Properties predicted by machine learning for possibly hypothetical materials.

ML-r2SCAN meta-GGA predicts that NbRhO4 (Cmcm, #63) has a bulk modulus of 119 GPa. ML-DD-RSH-CAM gives K on Ba's site in BaCa2Ge3O9 (P-1) (remark: further charges may be stable) a transition level above valence band (0/-1) of 2.50 eV.